Answer: the room-temperature ML-estimated characteristic Debye temperature of Mo0.43Re0.57 intermetallic is 377 K. LuPd4Si2 has a room-temperature ML-estimated Debye temperature of 240 kelvins. At room temperature, Sr2V0.02Cr3As1.98O2 has an ML-estimated Debye temperature θ_D of 357 K. Keep in mind that the ML-estimated Debye temperature of Ni6S6Si is 310 kelvin.